Estimated by a model fitted to DFT

With surrogate r²SCAN+rVV10, we obtain for Co$_2$AlSi$_2$(11$\bar{2}$0) (P$\bar{3}$m1) grown on HoHg(111) (Pm$\bar{3}$m) an interfacial work of separation of 2.63 J/m^2.